Output of a DFT surrogate for materials that may not exist (not simulated directly):

We ran an ML model of the study of a defect (r2SCAN+rVV10, against HSE06's band edges) on the H interstitial in SSeSi (space group P2₁/c, no. 14) (remark: further charges may be stable) and found that its defect's formation energy in mid-gap, under the growth that favours it is 1.8 eV.